Machine-learning estimates, not calculations

Within ML-predicted HSE06, a single Fe atom replacing Al next to Ti at a site normally held by Al in α-Al2O3 (remark: shallow levels aren't counted) is found to have a +1/0 level below the conduction band minimum of 4.56 eV.
Within surrogate HSE06, the Ca_In-F_i complex in bixbyite In2O3 (remark: shallow levels aren't counted) is found to have a charge transition level (0/-1) below the conduction band minimum of 1.7 eV.
Within surrogate HSE06, the Sn_Ge-F_i complex in diamond-cubic Ge (Fd-3m) (remark: shallow levels aren't counted) is found to have a depth of the +1/-1 level below the CBM of 0.63 eV.
Within ML-estimated HSE06, the first-neighbour pair formed by S at a site normally held by C and substitutional Pd on the C site in 4H-SiC (remark: shallow levels aren't counted) is found to have a +3/+2 thermodynamic level below the CBM of 2.72 eV.
Within ML-HSE06, Ba on Hf's site next to interstitial N in monoclinic HfO2 (remark: shallow levels aren't counted) is found to have a ε(+1/0) measured down from the conduction band edge of 4.04 eV.
Within ML-HSE06, gallium replacing an oxygen atom paired with interstitial lithium in α-quartz SiO2 (remark: shallow levels aren't counted) is found to have an energy of the 0/-2 transition below the conduction band bottom of 0.51 eV.
Ti occupying one Al site with Sn occupying one Al site as its nearest neighbour in 2H-AlN was studied in surrogate HSE06 (remark: shallow levels aren't counted), where its +2/+1 level below the conduction band minimum equals 2.66 eV.
Within estimated HSE06, one Mg atom in place of a host Ga atom immediately neighbouring an empty Ga lattice site in cubic GaP (remark: shallow levels aren't counted) is found to have a 0/-1 level below the conduction band minimum of 1.48 eV.
Within ML-estimated HSE06, Y in place of one Ga atom next to a N_i interstitial in wurtzite GaN (remark: shallow levels aren't counted) is found to have a ε(+3/+2) measured down from the conduction band edge of 3.11 eV.
The Mg_Ga-Te_O pair in β-Ga2O3 was studied in ML-HSE06 (remark: shallow levels aren't counted), where its transition level below conduction band (+1/-1) equals 2.02 eV.
A nearest-neighbor pair of zinc in place of one zirconium atom and a Ti_Zr substitution in monoclinic ZrO2 (P21/c) was studied in surrogate HSE06 (remark: shallow levels aren't counted), where its energy of the 0/-2 transition below the conduction band bottom equals 3.98 eV.
The La_Hf-W_Hf complex in hafnon, HfSiO4 was studied in estimated HSE06 (remark: shallow levels aren't counted), where its -4/-5 level below the conduction band minimum equals 0.02 eV.
Within ML-predicted HSE06, the Ge_Y-Zn_Y pair in bixbyite Y2O3 (remark: shallow levels aren't counted) is found to have a charge transition level (-2/-3) below the conduction band minimum of 0.32 eV.
The nearest-neighbour pair of the Cl interstitial and interstitial Ni in bulk 2H-WSe2 was studied in ML-predicted HSE06 (remark: shallow levels aren't counted), where its 0/-1 level below the conduction band minimum equals 0.1 eV.
Within ML-HSE06, Be substituting for B immediately neighbouring one Se atom in place of a host N atom in h-BN (remark: shallow levels aren't counted) is found to have a ε(+1/0) measured down from the conduction band edge of 5.22 eV.
F on O's site next to Zn on Mg's site in MgO (Fm-3m) was studied in surrogate HSE06 (remark: shallow levels aren't counted), where its ε(+1/0) measured down from the conduction band edge equals 0.97 eV.